ML-r2SCAN+rVV10 gives a-Ge57S24Sb19 (remark: a learned potential made the glass) a Young's modulus of 51 GPa.
ML-r2SCAN with HSE06 band edges gives the GaN(000-1)/Sc5Pb3 interface (remark: this method failed a lab check) an electron barrier height of 0.3 eV.
ML-r2SCAN with HSE06 band edges predicts that a Nb-for-Hf substitution in Ca2Al2Hf2O9 (space group Pbcn) (remark: further charges may be stable) has a (+/0) defect level above the top of the valence band of 4.2 eV.
ML-r2SCAN predicts that Ba3In4Sn7 (space group C2/m) has a predicted bandgap of 0.0 eV.
ML-r2SCAN+rVV10 with HSE06 band edges predicts that Au(111) on YPO4(100) (zircon structure) has an electron barrier height of 4.3 eV.
ML-HSE06 gives Zn3PtO4 (space group I4/mmm) a predicted bandgap of 1.0 eV.
ML-HSE06 gives RaSrNBr (space group R-3m) a predicted bandgap of 2.2 eV.
ML-r2SCAN+U gives Na2ZnMn2O6 (space group C2/m) (for T = 300 K) a κ_L (isotopically pure) of 9 W m-1 K-1.
ML-DD-RSH-CAM predicts that a La-for-Mg substitution in BaMg5As4 (space group P-3m1) (remark: further charges may be stable) has a (+/0) defect level above the top of the valence band of 1.5 eV.
ML-r2SCAN+rVV10 gives double-layer La2OI2 (remark: this method failed a lab check) a work of separation W_sep of 0.23 J/m^2.
ML-r2SCAN+rVV10 gives a NdMg2(100) (Fd-3m)/BaMgF4(010) (Cmc21) junction (remark: this method failed a lab check) a W_sep of 0.6 J/m^2.
ML-r2SCAN+rVV10 with HSE06 band edges predicts that a Ga-on-Tl antisite defect in thallium gallium selenide (space group P41212) (in the growth limit that most favours this defect) (remark: further charges may be stable) has an E_form (E_F at midgap) of 1.1 eV.